Approximate values from a learned model.

Calculations on Pmmn Ag3Sn(100) on I41/a CaMoO4(101) with ML-r²SCAN+rVV10 with HSE06 band edges (remark: this method failed a lab check) yield an electron barrier of 1.30 eV.